C6H8ClNO (P2_1/c) by ML-r2SCAN+rVV10 => predicted ∂E_g/∂(ln V) 0.68 eV
Ra4Zn3F14 (I-43m) by ML-r2SCAN => predicted ∂E_g/∂(ln V) -2.53 eV
CsCrP2O7 (P2_1/c) by ML-r2SCAN+U => predicted ∂E_g/∂(ln V) -3.40 eV
Zn2(SO4)(TeO3) (P2_1) by ML-r2SCAN => predicted ∂E_g/∂(ln V) -0.69 eV
TiGe2O4 (P42/mbc) by ML-r2SCAN => predicted ∂E_g/∂(ln V) 1.62 eV
Ag3VSe4 (P-43m) by ML-r2SCAN+rVV10 => predicted ∂E_g/∂(ln V) -0.61 eV
BaLaCuS3 (Pnma) by ML-r2SCAN => predicted ∂E_g/∂(ln V) 0.89 eV
Lu4BeIn2SiS10 (Pc) by ML-r2SCAN => predicted ∂E_g/∂(ln V) 4.10 eV